Estimates, from a fitted model

For each compound: ML-estimated energy of formation [eV/atom]; ML-estimated highest optical phonon frequency [cm⁻¹]; ML-estimated atomic volume [Å³]; ML-estimated Debye characteristic temperature [kelvin]; ML-estimated room-temperature thermal conductivity [W/(cm K)]
SnNa₂Se₂S: -0.95 340 27.3 185 0.0085
Co₂GeHf: -0.59 230 13.52 360 0.168
PbCu₂DyO₃: -1.76 620 14.98 252 0.0124
Hf₂Eu₂O₇: -3.71 730 13.28 437 0.0276
Ni₅P₃: -0.53 420 11.52 393 0.176
Cs₂F₆Sr: -2.83 430 20.8 177 0.0110
LuBr₃: -2.12 210 33.2 136 0.0148
Pb₂LiN₃: 0.21 720 15.18 265 0.090
trigonal Zn₂MgN₂ [P3̄m1]: -0.43 480 10.91 522 0.061
Au3Zr5: -0.47 220 20.4 245 0.154
NdPrO3 [Pnma]: -3.72 560 15.59 383 0.0200
Ag₂MnO₃: -1.01 630 12.36 270 0.0209
Au₅Si₄: -0.03 350 17.24 214 0.273
CuI₂: -0.23 180 32.1 134 0.0148
monoclinic SSb [C2/c]: -0.26 300 25.7 197 0.0151
EuO₄Sc₂: -3.76 630 12.62 514 0.0354
HfAs2: -0.85 250 18.55 347 0.0465
TbPd4Rh: -0.50 250 16.72 294 0.347
Hf₂N₁₇: 0.18 2300 14.67 267 0.0375
Ir₇Zr₂: -0.73 200 15.31 371 0.445
SrMg9Ni2As8: -0.75 320 20.9 330 0.0220
SnCd₂: -0.01 110 25.5 176 0.378
Cl₅Br: -0.14 480 28.7 142 0.0097
ZrNa₂O₃: -2.88 570 12.64 528 0.0418
HfCl3: -1.96 360 27.3 163 0.091
K3NbAgHF7: -2.59 1000 15.65 249 0.0089
tetragonal NaTe₂ [I4/mmm]: -0.51 170 32.5 151 0.0083
CuAsO₅.₂₂₅S₀.₂₇₅H₄: -1.10 2900 9.95 353 0.0150
rhombohedral CsIF₂ [R3̄m]: -1.99 390 26.2 137 0.0071
SnO₄: -0.90 1000 12.81 388 0.069
FeN₀.₈₆₄₅O₀.₀₄₅₅: -0.24 660 10.01 506 0.192
Co₃Nb: -0.15 260 12.22 460 0.433